Crystal	Symmetry	System	Method	Remark	(0/1-) defect level above the top of the valence band [eV]
ZnGaAsS	R3m, #160	carbon atom occupying an arsenic lattice site	ML-DD-RSH-CAM	further charges may be stable	0.0
Hf2Pt2InSb	I-42d, #122	cobalt atom occupying an indium lattice site	ML-r2SCAN with HSE06 band edges	further charges may be stable	0.4
CaSiO3	P21/c, #14	lithium atom occupying a calcium lattice site	ML-DFT-HSE06	further charges may be stable	1.0
HgZn2Se3	Cc	Li on Zn's site	ML-DFT-HSE06	further charges may be stable	0.0
MoSeS	P-6m2, #187	tantalum atom occupying a molybdenum lattice site	ML-r2SCAN+rVV10 with HSE06 band edges	further charges may be stable	0.1
P3N5	C2/c, #15	carbon atom occupying a nitrogen lattice site	ML-r2SCAN with HSE06 band edges	further charges may be stable	1.6
MgSc2Te4	Pnma	Sm on Mg's site	ML-DFT-HSE06	further charges may be stable; 4f levels left out	1.6
Ba2Mg(BO3)2	R-3m, #166	beryllium atom occupying a boron lattice site	ML-r2SCAN with HSE06 band edges	further charges may be stable	1.2
Ga8SbAs7	F-43m, #216	tellurium atom occupying an arsenic lattice site	ML-DFT-HSE06	further charges may be stable	1.3
Ge2SeS	Pmc21, #26	nitrogen atom occupying a selenium lattice site	ML-DFT-HSE06	further charges may be stable	0.2
RbTlS2	I4/mcm, #140	calcium atom occupying a rubidium lattice site	ML-r2SCAN+rVV10 with HSE06 band edges	further charges may be stable	2.0
AsSiTe3	R-3, #148	antimony atom occupying a tellurium lattice site	ML-r2SCAN+rVV10 with HSE06 band edges	further charges may be stable	0.0
SrLaYSe2S2	P-1, #2	missing strontium atom	ML-r2SCAN+rVV10 with HSE06 band edges	further charges may be stable	0.6
GeC	P63mc	F on C's site	ML-DFT-HSE06	further charges may be stable	2.2
BaMg2As2	P-3m1, #164	tin atom occupying a magnesium lattice site	ML-r2SCAN+rVV10 with HSE06 band edges	further charges may be stable	1.7
MgSe	P63mc, #186	bismuth atom occupying a selenium lattice site	ML-r2SCAN+rVV10 with HSE06 band edges	further charges may be stable	1.9